Estimates, from a fitted model

# ML-estimated enthalpy of formation from the elements [eV/atom]; ML-estimated thermal conductivity λ [W m⁻¹ K⁻¹]; ML-estimated bulk modulus [GPa]; ML-estimated T_m [K]; ML-estimated H_V [gigapascals]
MnCl, -1.04 2.65 25.6 928 1.5
VCu4, 0.08 20.4 145 1256 3.4
Hf₀.₈₉Y₀.₁₁O₁.₉₄, -3.85 2.94 190 2456 13
TiNi₅, -0.30 25.4 197 1572 4.4
orthorhombic VBr₅ (space group Pnma), -0.72 0.86 9.5 365 0.76
trigonal SrH₂O₂ (space group P3̄m1), -2.01 8.5 31.4 1007 2.7
HoNb6Ge6, -0.57 8.7 160 2056 8
CoSeF, -1.20 4.23 61 1081 4.0
La₂As, -1.15 5.2 62 1971 2.8
SeF4, -1.68 1.28 10.8 250 1.1
NaMgCl₃, -2.18 1.65 29.4 781 0.73
NiSiF₆, -2.97 4.68 39.9 992 4.8
Al₃CdCl₁₄Rb₃, -1.97 0.62 11.8 611 0.76
YNiIn, -0.54 13.2 87 1447 4.1
Si₂Pd, -0.33 29.5 139 1178 8
Bi₂Ge₂S₅, -0.38 0.87 41.6 943 1.2